Calculated results with some random noise added

approximate HSE06 gives an interstitial N atom as a nearest neighbour of S substituting for O in monoclinic HfO2 (remark: S_O–N_i(+6) may not be converged; S_O–N_i can rearrange into a lower defect; N_i can rearrange into a lower defect; a level of S_O–N_i may be missing) an association energy for S_O(+4) + N_i(+2) → S_O–N_i(+6) of -1.1 eV.